Estimated by a model fitted to DFT

CuAu3(100) on a ZrSi2(010) substrate; estimated r2SCAN+rVV10; ideal work of separation (W_sep): 3.15 J/m2
FeNi(101) on an YPd3(111) substrate; estimated r2SCAN+rVV10; ideal work of separation (W_sep): 3.24 J/m2